Compound & Space group & Functional & Result \\
\hline
PdCoY2 & P4/mmm & ML-r2SCAN & spin polarisation at Fermi level 23 % \\
CuTa4Gd2O14 & P1 & ML-r2SCAN & mean phonon frequency 356 cm-1 \\
CsNaAgBr3 & P21/m & ML-r2SCAN+rVV10 & distance to the next conduction band 1.33 eV \\
ThPt5 & P6/mmm & ML-r2SCAN & interband ε2 (2 eV) 26.3 \\
Si12MnSn3 & Pmmm & ML-r2SCAN & largest spin moment within a sphere 3.08 μB \\
Au2Ag5Pd2 & P-1 & ML-r2SCAN & volume 16.7 Å³/atom \\
Sr4K2Sb2Se3 & C2/c & ML-r2SCAN+rVV10 & volume 34.7 Å³/atom \\
HfCuGa5 & P4/mmm & ML-r2SCAN & width of hyperbolic range 0.000 eV \\